{"compound": "Ga5Si10B2P3", "space_group": "R3m", "method": "ML-DFT-r2SCAN", "electronic permittivity by r2SCAN": 11.3}
{"compound": "a-Si0.65Y0.35O1.132N0.462", "method": "ML-DFT-r2SCAN", "remark": "a learned potential made the glass", "formation energy [eV/atom]": -2.64}
{"compound": "Mo3Lu/amorphous ZrO2 stack", "method": "ML-DFT-r2SCAN", "remark": "a learned potential made the glass; this method failed a lab check", "effective work function [eV]": 3.69}
{"compound": "amorphous SiO2/HfO2 stack with a layer of niobium oxide at a cation areal density of 3.6×10¹⁴ cm⁻²", "method": "ML-DFT-r2SCAN", "remark": "a learned potential made the glass; this method failed a lab check; the HfO2 is largely crystalline", "threshold shift [V]": -0.238}
{"compound": "MoO5As", "space_group": "P4/n, #85", "method": "ML-DFT-HSE06", "predicted band gap [eV]": 2.82}
{"compound": "strontium cobalt osmium oxide (Sr16Co15OsO48)", "space_group": "P-1, #2", "system": "(110)-oriented surface", "method": "ML-r2SCAN+U", "surface energy [J/m²]": 1.00}
{"compound": "amorphous 29La2O3·33.1TeO2·29GeO2·9B2O3", "method": "ML-DFT-r2SCAN", "remark": "a learned potential made the glass", "static dielectric constant": 16.0}
{"compound": "ordered ZnZr0.5Ti0.5O3", "space_group": "Fm-3m, #225", "method": "ML-DFT-r2SCAN", "electronic permittivity": 5.41}
{"compound": "GeTe2O6", "space_group": "P21/c, #14", "system": "F_O defect", "method": "ML-DFT-HSE06", "remark": "further charges may be stable", "transition level above valence band (0/-1) [eV]": 4.18}
{"compound": "NaLaSi2Te2O12", "space_group": "P312", "method": "ML-r2SCAN+rVV10", "electron effective mass [electron masses]": 0.67}
{"compound": "tetragonal Hf2Si (211)/cubic BaSnO3 (110) junction", "method": "ML-r2SCAN+rVV10", "remark": "this method failed a lab check", "work of separation [J/m²]": 3.36}
{"compound": "cesium cadmium fluoride (CsCdF3)", "space_group": "Pm-3m, #221", "method": "ML-DFT-HSE06", "electronic permittivity": 2.40}